Estimated by a model fitted to DFT

| formula | symmetry | system | theory | migration barrier [eV] |
|---|---|---|---|---|
| 4H-carborundum | - | interstitial iron diffusion, q=+3 | ML-r2SCAN | 2.78 |
| diamond-cubic carbon | - | interstitial molybdenum diffusion, q=+1 | ML-predicted r2SCAN | 2.98 |
| monoclinic zirconium(IV) oxide | - | interstitial molybdenum diffusion, q=+4 | ML-estimated HSE06 | 2.29 |
| LaAlO3 | R-3c | Ta migration by the interstitial mechanism, rhombohedral, charge +3 | ML-estimated r2SCAN | 2.05 |
| corundum aluminum(III) oxide | - | arsenic–vacancy pair moving on the oxygen sublattice, q=+1 | surrogate HSE06 | 2.88 |
| diamond-cubic elemental silicon | - | interstitial chromium diffusion, q=0 | ML-estimated HSE06 | 0.96 |
| bixbyite yttrium sesquioxide | - | interstitial phosphorus diffusion, q=+1 | ML-HSE06 | 1.53 |
| rutile titanium(IV) oxide | - | interstitial iron diffusion, q=0 | ML-predicted HSE06 | 0.58 |
| rutile germanium(IV) oxide | - | interstitial bromine diffusion, q=-1 | surrogate HSE06 | 0.45 |
| ordered zinc-blende SiGe | - | interstitial cobalt diffusion, q=-1 | ML-predicted HSE06 | 0.54 |
| wurtzite beryllium monoxide | - | molybdenum–vacancy pair moving on the beryllium sublattice, q=+2 | estimated r2SCAN | 2.89 |
| fluorite-type calcium difluoride | - | interstitial cobalt diffusion, q=+3 | ML-r2SCAN | 2.38 |
| bixbyite diindium trioxide | - | tungsten–vacancy pair moving on the indium sublattice, q=0 | estimated r2SCAN | 3.31 |
| zinc-blende ZnS | - | interstitial vanadium diffusion, q=+1 | estimated r2SCAN | 1.05 |
| zinc-blende boron monoarsenide | - | interstitial manganese diffusion, q=+1 | estimated HSE06 | 1.34 |
| zinc-blende gallium(III) antimonide | - | interstitial tantalum diffusion, q=+2 | ML-HSE06 | 1.77 |